Surrogate-model predictions

Formula & Theory & Remark & Work of interfacial separation [J m⁻²] \\
\hline
film of BaS3 (100) on BaTiF6 (11-20) & ML-estimated r2SCAN+rVV10 & - & 0.35 \\
film of Co2FeAl (110) on CdO (100) & ML-estimated r2SCAN+rVV10 & this method failed a lab check: work of separation & 1.75 \\
film of Al (110) on TaN (10-10) (P-6m2) & ML-estimated r2SCAN+rVV10 & - & 2.25 \\
film of IrO2 (110) on NbB (010) & ML-estimated r2SCAN+rVV10 & - & 5.16 \\
film of YNi2 (100) on NbP (103) & ML-estimated r2SCAN+rVV10 & - & 3.3 \\
film of NbSe2 (0001) on Co2FeAl (111) & ML-estimated r2SCAN+rVV10 & - & 1.85 \\
film of BaAgP (11-20) on Sb2Te3 (0001) & ML-estimated r2SCAN+rVV10 & - & 0.67 \\
film of ThN (100) on tetragonal MoO2 (001) & ML-estimated r2SCAN+rVV10 & - & 3.65 \\